Properties predicted by machine learning for known or invented materials (not simulated directly):

ML-DFT-r2SCAN gives Pd6HfSb2 in Cm a B/G of 4.19. ML-DFT-r2SCAN gives CaZr2SiO8 in Cmmm a B/G of 2.32. ML-DFT-r2SCAN predicts that ScGa6Sn in P-1 has a B/G of 2.68. ML-DFT-r2SCAN predicts that Sr2Pd3ZnGa4 in P-4m2 has a B/G of 4.23. ML-DFT-r2SCAN predicts that RhTa2O6F in Imma has a B/G of 2.07. ML-DFT-r2SCAN gives LaPd4In6 in P-6m2 a B/G of 3.17. ML-DFT-r2SCAN predicts that La3SiN in C2 has a B/G of 2.15. ML-r2SCAN+rVV10 gives Ga6N7 in P4/nmm a B/G of 2.43. ML-DFT-r2SCAN gives Zn7In in Fm-3m a B/G of 6.42. ML-DFT-r2SCAN gives Y2ZnRhO6 in P21/c a B/G of 2.69. ML-r2SCAN+rVV10 predicts that In2AsPSe8 in P-4m2 has a B/G of 2.82. ML-DFT-r2SCAN predicts that Ba8Pt5 in R-3m has a B/G of 2.41. ML-DFT-r2SCAN predicts that Ga2Si3 in Cmcm has a B/G of 1.70. ML-r2SCAN+rVV10 gives Cu4CdZnSi2S8 in P-42m a B/G of 2.50. ML-DFT-r2SCAN gives Sr4ZrNb3N8 in R-3m a B/G of 1.42. ML-DFT-r2SCAN predicts that Sc6Fe5Pt in Cmmm has a B/G of 2.49. ML-DFT-r2SCAN gives Ta6Ti6GaSn9B in C2/m a B/G of 1.69. ML-DFT-r2SCAN predicts that MgTiGa2 in P6_3/mmc has a B/G of 1.47. ML-DFT-r2SCAN predicts that PtGe in P213 has a B/G of 5.55. ML-DFT-r2SCAN predicts that Ba3Ac2Zn10Ni2Pt3 in Amm2 has a B/G of 2.60. ML-DFT-r2SCAN predicts that Sc6Rb2ON in Fm-3m has a B/G of 1.73. ML-DFT-r2SCAN gives Sc3Ti3N5 in Pmn2_1 a B/G of 1.42. ML-DFT-r2SCAN predicts that Ca6AlP5 in P6_3/mcm has a B/G of 1.87. ML-DFT-r2SCAN predicts that Sr4FeSe4 in I-42m has a B/G of 1.71.